Estimates, from a fitted model

Columns: ML-estimated elastic constant C44 [GPa]; ML-estimated fusion temperature [K]
PbMg0.06Nb0.94O3: 50.0, 1400
Mo3Bi3.9Se3.1: 23.4, 1100
Al0.36Sc0.64N: 150, 2400
rubidium silver bismuth chloride: 7.9, 760
Cd2Ge: 26.4, 710
GdCoZn: 33.9, 1100
cubic Ta0.7Pd0.3 (Im-3m): 74, 2200
Ni3Sb7: 38.6, 1100
Mg0.25Zn0.75CO3 (R-3c): 41.6, 1100
Zn0.74Ni0.18Mg0.08Fe0.0995Al1.8905O4: 137, 2000
Cd2SiS4: 21.4, 1300
Ru5Ge3: 79, 1700
Gd0.6Ho1.4Ti2O7: 95, 2100
SbTiV: 56, 1700
K2Zn3TcF12: 25.1, 960
Bi0.08Sn0.92: 18.6, 490
Na2PdBr6: 7.3, 600
FeCoCu0.1Ni0.9: 106, 1500
Y2(AgCo)5: 40.8, 1300
CaTi2: 24.5, 1300
Ca3N8: 10.2, 920
Sc2Ti2O7: 91, 2000
LiNbI5Br: 8.7, 630
Zn2Cu: 46.8, 900
Eu0.3La0.7: 16.8, 1100
La2Ir2O7: 71, 1800
La2FeBr8: 10.7, 890
Y0.98Yb0.02: 24.3, 1700
Na3Se2Br11: 7.5, 580
GdCd2: 28.8, 1300
Fe1.091Cr0.0954Al1.8126O4: 121, 2000
MoTaB: 191, 2900